Estimates from a network trained on simulations (not first-principles results).

melt-quenched amorphous Zr0.97Al0.03O1.99 / ML-r2SCAN+rVV10 (remark: a learned potential made the glass) / Young's modulus 141 GPa
amorphous Si54B25Pt21 oxynitride with 16% N / ML-r2SCAN+rVV10 (remark: a learned potential made the glass) / Young's modulus 68 GPa
melt-quenched amorphous Ge0.6Zr0.23Hf0.17O2 / ML-r2SCAN+rVV10 (remark: a learned potential made the glass) / Young's modulus 84 GPa
melt-quenched amorphous Te0.67As0.24Ge0.09 / ML-r2SCAN+rVV10 (remark: a learned potential made the glass) / Young's modulus 19.4 GPa
melt-quenched amorphous P0.61Ta0.34Hf0.05O2.48 / ML-r2SCAN+rVV10 (remark: a learned potential made the glass) / Young's modulus 68 GPa
melt-quenched amorphous gallium indium oxide (In/(Ga+In) = 0.12) / ML-r2SCAN+rVV10 (remark: a learned potential made the glass) / Young's modulus 118 GPa
melt-quenched amorphous Ga0.46Zn0.45Hf0.09O1.32 / ML-r2SCAN+rVV10 (remark: a learned potential made the glass) / Young's modulus 104 GPa
amorphous Co72Hf28 oxide / ML-r2SCAN+rVV10 (remark: a learned potential made the glass) / Young's modulus 119 GPa
a-W0.67B0.25Co0.08 / ML-DFT (r2SCAN) (remark: a learned potential made the glass; the modulus is about 15% above a fully relaxed glass's) / Young's modulus 266 GPa
melt-quenched amorphous As0.46Te0.37Sn0.1Sb0.07 / ML-r2SCAN+rVV10 (remark: a learned potential made the glass) / Young's modulus 24.6 GPa
melt-quenched amorphous Ge0.61Te0.18Se0.17Sb0.04 / ML-r2SCAN+rVV10 (remark: a learned potential made the glass) / Young's modulus 41.9 GPa
amorphous Si17S70Se7Te6 / ML-r2SCAN+rVV10 (remark: a learned potential made the glass) / Young's modulus 11.2 GPa